Estimated by a model fitted to DFT

diamond cubic elemental silicon, defect pair of vanadium on a lattice site and Se on a lattice site by ML-estimated HSE06 → binding energy (positive if they attract) (Se_Si(0) + vanadium_Si(0) → Se_Si–vanadium_Si(0)) 1.42 eV
4H-carborundum, defect pair of substitutional vanadium on the Si site and substitutional Al on the C site by ML-HSE06 → binding energy (positive if they attract) (Fermi level at the valence band's top) 0.45 eV
monoclinic ZrO2 [P21/c], Nb on Zr's site next to interstitial Ni by ML-HSE06 → binding energy (positive if they attract) (Fermi level at the conduction band's bottom) 0.21 eV
wurtzite gallium(III) nitride, defect pair of O in an interstitial position and Be in an interstitial position by ML-estimated HSE06 → binding energy (positive if they attract) (between neutral defects) 3.99 eV